# Surrogate-model predictions for real and hypothetical materials

We ran ML-r²SCAN on V$_{2}$Pd$_{9}$In (P4/mmm) and found that its bare plasma frequency ω$_{pl}$ is 2.79 eV. When PdSi on CdSe(000-1) is calculated with ML-r²SCAN, the interfacial energy γ is 0.74 J/m^2. When ZrSiS/1L MoTe$_{2}$ is calculated with ML-r²SCAN+rVV10, the work per unit area to rigidly separate the interface is 0.32 J/m^2. We ran ML-r²SCAN with HSE06 band edges on Ca$_{2}$N on top of c-BN(001) (remark: this method failed a lab check) and found that its electron barrier height is 2.95 eV. When Lu$_{3}$Al$_{12}$InO$_{24}$ (Pca2$_{1}$) is calculated with ML-r²SCAN, the predicted E$_{gap}$ is 4.11 eV. We ran ML-r²SCAN+U on HoCrO3 (Pnma) (remark: 4f levels left out) and found that its predicted E$_{gap}$ is 3.04 eV. When La$_{4}$Gd$_{4}$ZnBi$_{12}$As$_{12}$Pd (Im$\bar{3}$m) is calculated with ML-r²SCAN, the rigidity modulus is 28.2 GPa. When Rb$_{3}$PaF$_{8}$ (I4/mmm) is calculated with ML-r²SCAN, the hole effective mass is 12.7 m_0. We ran an ML model of a dielectric-dependent hybrid with spin–orbit coupling on β-Al$_{0.5}$In$_{0.5}$GaO$_{3}$/β-Al$_{0.25}$Ga$_{1.75}$O$_{3}$ grown on β-Al$_{0.75}$In$_{0.5}$Ga$_{0.75}$O$_{3}$($\bar{2}$01) (remark: this method failed a lab check) and found that its conduction band offset ΔE$_{c}$ (positive if lower in the first layer) is -0.08 eV. When Sr$_{2}$CaGa$_{2}$H$_{8}$N$_{6}$ (P$\bar{1}$) is calculated with ML-r²SCAN (remark: without LO-TO splitting), the top zone-centre optical mode is 3503 cm⁻¹. When Ca$_{8}$P$_{4}$O (F$\bar{4}$3m) is calculated with ML-r²SCAN, the rigidity modulus is 10.7 GPa. When HfTi$_{4}$Sn$_{3}$Sb$_{2}$O$_{17}$ (Cm) is calculated with ML-r²SCAN, the formation energy is -2.51 eV atom⁻¹. When Tl$_{5}$Te$_{4}$ (I4/m) is calculated with ML-HSE, the predicted E$_{gap}$ is 0.00 eV. When paired Zn-on-Ni and Ni-on-Zn antisites in Ni$_{2}$Zn$_{3}$ (P$\bar{3}$m1) (charge: 0) is calculated with ML-r²SCAN, the antisite pair formation energy (nearby sites) is 0.61 eV. When Ba$_{3}$LaBi$_{2}$O$_{9}$ (P$\bar{3}$m1) is calculated with ML-r²SCAN, quasi-harmonic to first order, the mean linear thermal expansion coefficient at 300 K from r2SCAN is 11.6 ppm/K. We ran ML-r²SCAN on amorphous Ni70W27La3 oxide (remark: a learned potential made the glass) and found that its static dielectric constant is 11.9.